At the ML-r2SCAN level, Sc4Nb6Zn10In2Rh9 [Imm2, No. 44] shows a hydrostatic bulk modulus of 152 GPa.